Learned estimates of DFT results for known or invented materials (not calculations):

| compound | space group | case | method | remark | result |
|---|---|---|---|---|---|
| LiZr2Sb3 (lithium zirconium antimonide) | P-4m2 | - | ML-r2SCAN+rVV10 | - | plasma frequency ω_p 3.34 eV |
| intermetallic YCd12 | I4/m | (321) surface | an ML model of the study of adsorption in HSE06+D4 (starting from r2SCAN's structures) | - | ΔE_ads(CO) at the HSE06-D4 level -1.06 eV |
| Sc4N3H3 | P-3m1 | - | ML-DFT-r2SCAN | - | predicted energy band gap 0.18 eV |
| TiCu4GeO8 | F-43m | (100) surface | ML-r2SCAN+U | - | surface energy γ 1.13 J/m^2 |
| BaCa6ZnSnSe7S3 | P-1 | - | ML-GW (G0W0@r2SCAN) | - | predicted energy band gap 2.71 eV |
| intermetallic Ba2NiPt | Amm2 | - | ML-DFT-r2SCAN | - | ΔH_f -0.38 eV/atom |
| C6H8Br2O2S | P-1 | - | ML-r2SCAN+rVV10 | - | valence-band hole effective mass 6.1 m0 |
| Cs2Ti2MnSe6 (cesium titanium manganese selenide) | Cc | (010) surface | ML-r2SCAN+D4 | - | E_vac − E_VBM 4.44 eV |
| interface of Al0.6875Ga0.3125As0.125P0.875 with AlAsP (P fraction 0.8125) grown on GaAs(001) | - | - | ML-HSE06 + spin-orbit coupling | this method failed a lab check | valence band discontinuity ΔE_v (positive if higher in the first layer) 0.17 eV |
| PtS2 (platinum sulfide) | R-3m | H_i | ML-r2SCAN+rVV10 with HSE06 band edges | further charges may be stable | (+/0) CTL above the VBM 1.27 eV |
| Pd5InP (palladium indium phosphide) | P4/mmm | - | ML-DFT-r2SCAN | - | G 64 GPa |
| EuAl3Te6 (europium aluminum telluride) | C2/c | - | ML-PBEsol+U | without LO-TO splitting | highest optical phonon frequency at Γ 358 cm-1 |